None of the values below was calculated or measured; each is a machine-learned estimate of what the named method would yield. Some random noise has been added.

If you need the pair binding energy for neutral defects (energy released on pairing) for a defect pair of Bi on the Mg site and Li at an interstitial site (Bi(Mg)–Liᵢ) in rock-salt magnesium oxide, estimated HSE gives 0.38 eV.
The complex binding energy (neutral defects, positive means attraction) obtained with estimated HSE for the C_i–Au_i center in zincblende GaP is 1.8 eV.
For the Eb (positive = bound) for neutral defects for In on Si's site next to interstitial Ta in 4H-SiC (P63mc), the estimated HSE value is about 2.9 eV.
The complex binding energy (neutral defects, > 0 is attractive) for a Ca–B defect pair (Ca_Y–B_Y) in C-type Y2O3, according to estimated HSE, is 0.76 eV.
Density functional theory with estimated HSE puts the binding energy of the complex (positive = bound) for neutral defects for the complex formed by the Ti self-interstitial and Ti-site Zr in rutile TiO2 (P42/mnm) at 0.6 eV.
Note that the estimated HSE binding energy of the complex (energy cost of separating the pair) for neutral pair from neutral constituents for Sb on O's site next to interstitial Al in InGaZnO4 (P2/m, an ordered alloy) is 1.53 eV.
